This document contains no calculations or measurements, only machine-learned estimates of what each named method would give. Some random noise has been added.

For Ru(0001) on In2O3(0001) (corundum structure) with Cl at 11.5 atoms per nm² where the two meet (remark: this method failed a lab check: a work of adhesion's change between two substrates), we find the ML-predicted r2SCAN+rVV10 separation energy per unit area (after relaxation, impurity kept on the side that minimizes the energy) to be 0.6 J/m2.
In this work, the work of separation for Cr(110) on antifluorite-type Na2O(111) with a sheet density of 1.3e15 S atoms per cm² between them (remark: this method failed a lab check: a work of adhesion's change between two substrates) at the ML-predicted r2SCAN+rVV10 level is about 0.52 J/m2.
With ML-predicted r2SCAN, the interface segregation energy (referenced to the dopant inside the semiconductor, negative if the best interface site attracts it) for the PdH/Si(111) heterointerface hosting an interstitial vanadium atom (remark: an idealized interface) is -2.6 eV.
If you need the relaxed work of separation (cost per unit area of detaching the film, with the impurity on the more favourable face) for the Ag(111)/N-ended ε-Fe2N-type Ta2N(-12-11) stack with 12.7 O atoms per square nanometre between the layers (remark: not checked against measurements), ML-predicted r2SCAN gives about 0.6 J/m².
Method: ML-predicted HSE06; property: complex binding energy (sum of the two neutral formation energies minus that of the neutral pair); structure: the nearest-neighbour configuration of one Nb atom in an interstitial position and an extra Pd atom between lattice sites in silicon; value: 1.32 eV.
The value we adopt for the ML-predicted HSE06 pair binding strength (energy by which the neutral pair lies below its separate neutral constituents) of a vacant La site in the first coordination shell of Pd occupying one La site in hexagonal La2O3 is about -0.33 eV.
In this work, the work of separation (relaxed separated slabs minus the joined interface, per unit area, with the impurity on its preferred side) for V-ended V2AlC(0001) (211 MAX structure) coated with Sn(100), with an amount of Zr equivalent to 3/4 ML at the boundary (remark: not checked against measurements) at the ML-predicted r2SCAN level is 2.74 J/m².
Within the ML-predicted r2SCAN approximation, the segregation energy (energy change on moving the dopant from inside the semiconductor to its most stable interface site) for an extra Ni atom between lattice sites at the interface that SiGe(001) forms with ScSi (remark: an idealized interface) takes the value -1.93 eV.
Evaluating the best-site segregation energy for an interstitial O atom at the interface of Mo3Ga (relaxed from COD 4003990) on Si(001) (remark: an idealized interface) with ML-predicted r2SCAN gives about -0.3 eV.
ML-predicted HSE06 | the first-neighbour pair formed by Mo at an interstitial site and the Na_In substitutional defect in In0.5Ga0.5As, with In and Ga in alternate (001) planes (the real alloy is mostly random) | binding energy (energy released when two neutral defects form a neutral pair) | about 2.2 eV
Result for N at an interstitial site where LaB6 meets Si(111) (remark: an idealized interface), ML-predicted r2SCAN level, interface segregation energy (referenced to the dopant inside the semiconductor, negative if the best interface site attracts it): about -1.89 eV.
The ML-predicted r2SCAN+rVV10 value of the relaxed separation energy per unit area for the Rh(001)/ThO2(111) (fluorite structure) boundary decorated with 6.5e14 Mn atoms per square centimetre (remark: this method failed a lab check: a work of adhesion's change between two substrates) is 1.7 J/m².
Estimated relaxed work of separation (impurity left on the energetically preferred surface) for Ru(0001) on Ta2O5(100) (B-type pentoxide structure) with an amount of H equivalent to 1/3 ML between them (remark: not checked against measurements) (ML-predicted r2SCAN): 0.54 J/m2.
The ML-predicted r2SCAN number for the segregation energy (final minus initial energy as the dopant leaves the semiconductor interior for the best interface site) of C substituting for Si at the interface between amorphous Si0.9Ge0.1O2 and Si(001) (remark: an idealized interface; a learned potential made the glass) is -1.1 eV.
